compound  space group  method  static electronic birefringence
Sb3N3Cl3F3  Cmc2_1  ML-r2SCAN+rVV10 shifted to the HSE06 gap  0.252
P6H7C5Br3O7  P-1  ML-r2SCAN+rVV10 shifted to the HSE06 gap  0.097
C13Li9FN2O4  P2_1  ML-r2SCAN+rVV10 shifted to the HSE06 gap  0.35
Cs2TiIBr5  I4mm  ML-r2SCAN+rVV10 shifted to the HSE06 gap  0.053